1. Be2ZnSi3N6 [C2, #5]: ML-DFT (r2SCAN) estimated E_gap 4.3 eV